film of tetragonal CuAl2(110) on cubic SrO(100)
functional: ML-r²SCAN+rVV10 with HSE06 band edges
remark: this method failed a lab check
Schottky barrier to the conduction band: 0.99 eV